This document contains no calculations or measurements, only machine-learned estimates of what each named method would give. Some random noise has been added.

In estimated DFT-HSE06, the full dissociation energy (cost of separating the cluster into a vacancy and individual dopants, all neutral) associated with a cluster of four Zn substituted next to a vacancy in α-germanium is about 3.39 eV.
Using estimated DFT-r2SCAN, we find that the interfacial segregation energy (energy at the preferred interface site, taking the semiconductor interior as zero) for an interstitial Sc atom at the boundary between SiGe(001) and a film of LuSi (CrB type) (remark: an idealized interface) is about -1.5 eV.
At the estimated DFT-r2SCAN level, the impurity-modified work of separation for CuPd(110) deposited over 11.6 atoms of O per square nanometre on PtCoO₂(011̄2) (delafossite type) (remark: not checked against measurements) is 1.4 J/m2.
Method: estimated DFT-HSE06; property: binding energy for neutral pair from neutral constituents (positive means attraction); structure: a Ru–Si defect pair (Ru(i)–Si(Zn)) in wurtzite zinc oxide (P63mc, hexagonal); value: 0.2 eV.
Based on estimated DFT-HSE06, the E_bind for neutral pair from neutral constituents (isolated defects minus complex) for a bismuth substitutional neighboring a palladium substitutional in germanium is estimated at 1.1 eV.
Using estimated DFT-HSE06, we find that the association energy (neutral pair from neutral constituents, > 0 is attractive) for a pair made of an interstitial Zn atom and an interstitial Au atom in hexagonal La₂O₃ (P3̄m1) is about 4.20 eV.
The table lists the estimated DFT-HSE06 pairing energy (neutral defects, positive means attraction) for the cadmium-platinum pair (Cd_{Ga}–Pt_{i}) in monoclinic Ga2O3 as 3.20 eV.
Note that the estimated DFT-r2SCAN interfacial segregation energy for substitutional Sn at the interface that SiGe(110) forms with TiAl (remark: an idealized interface) is about -0.2 eV.
For the Mg_Si–Ca_Si pair in Si, the estimated DFT-HSE06 complex binding energy (neutral pair from neutral constituents, positive means attraction) is about 2.5 eV.
Checked the estimated r2SCAN+rVV10 impurity-modified work of separation for an interface holding 9.2 atoms of Cl per square nanometre between Cr(110) and HfO₂(1̄11) (baddeleyite structure) (remark: this method failed a lab check: a work of adhesion's change between two substrates) and got about 0.47 J/m2.
The short answer is that the estimated DFT-HSE06 pairing energy (positive if bound) for neutral defects for a Zr vacancy neighboring a Sb-for-Zr substitution (V_Zr–Sb_Zr) in baddeleyite (ZrO2) is 4.36 eV.
The estimated DFT-HSE06 complex binding energy (neutral pair from neutral constituents, energy released on pairing) for Nb on Ge's site next to Nb on Ge's site in zinc-blende SiGe (F-43m, an ordered alloy) is 1.0 eV.
System: the (Nb_Ge–Hfᵢ) defect complex in germanium; functional: estimated DFT-HSE06; binding energy of the complex for neutral pair from neutral constituents (positive means attraction): 1.8 eV.
Within estimated DFT-r2SCAN, the best-site segregation energy for one H atom in an interstitial position at the buried interface of Al₀.₆Ti₀.₄O₁.₇-covered Si(001) (remark: an idealized interface; a learned potential made the glass) comes to -0.5 eV.
Turning to the Cu(001)-on-ZrC(110) (rock salt type) interface carrying B at a coverage of 0.46 ML (remark: this method has passed no lab check, and failed one on pairs that react), the estimated r2SCAN+rVV10 relaxed adhesion energy (work per area to split the interface, minimized over which surface keeps the impurity) amounts to 2.55 J/m2.
In the estimated DFT-r2SCAN description of the Mo(110)-on-Mo-terminated Mo₂B(001) (CuAl2 type) interface carrying S impurities at 4.9e14 cm⁻² (remark: not checked against measurements), the relaxed adhesion energy (work per area to split the interface, minimized over which surface keeps the impurity) is 2.55 J/m2.
The estimated r2SCAN+rVV10 result for the work of separation of Pd(001) on MgO(110) (rock salt type) with 5.4e14 H atoms per square centimetre where the two meet (remark: this method failed a lab check: a work of adhesion's change between two substrates) is 2.03 J/m2.
We report the estimated r2SCAN+rVV10 film-substrate work of separation (including relaxation, with the impurity remaining on the surface where it is more stable) for the Ag(001)/Ta-terminated TaN(0001) (ε-TaN structure) interface with F at a coverage of 0.87 ML (remark: this method has passed no lab check, and failed one on pairs that react) as about 0.39 J/m2.
